rhombohedral AgMg₆AlTi₈B₁₆O₄₈ (R3̄) by ML-r2SCAN meta-GGA => electronic permittivity by r2SCAN 3.87
CuBr2 (C2/m) by ML-HSE06 hybrid DFT => electronic permittivity 4.71